Estimates, from a fitted model

Columns: ML-estimated room-temperature thermal conductivity [W/(m K)]; ML-estimated polycrystalline bulk modulus [gigapascals]
Tc3MnCl14 1.40 16.0
CuBiSe2 0.76 49.9
CdTiP2 (space group I-42d) 7.9 70
AgSn2Nb5 11.4 160
TlScSe2O8 (space group P-3m1) 1.91 33.8
ErAs2Pd (space group P4/nmm) 10.1 103
Pt2Pr2O7 4.98 194
Mg2CrTi4 7.2 91
SrSiP2 5.6 61
Sb2O2.94N0.06 1.71 30.1
CdSiAsP 6.5 78
Ga2ZrSrSe6 0.70 38.6
Al2BaGeSe6 0.69 34.9
CuSr11Ge3O6 1.05 57
CsZnBr3 0.445 12.1
HfNiBi 11.7 111
Sc4GeSe4 1.96 66
Fe0.9MoPOs0.1 6.7 246
CrInS3 2.02 64
In2TeSe2 1.12 20.5
LaBiTe2O 1.22 47.5
Ge2.9Sn0.1N3.71O0.22 14.7 153
Re0.25W1.75SiO7 (space group P-1) 3.89 66
K6CrO6 1.44 31.3
IrZrLa 3.85 95
Ag5KTe3 0.210 36.1
Li2Yb2MnF10 2.29 74
Y4Ge3O12 5.1 125
BeSiP2 65 105
Ge3O16Si2Sr6 2.04 92
CsTbMo2O8 2.22 44.4
Zr2Te3Se 2.70 32.8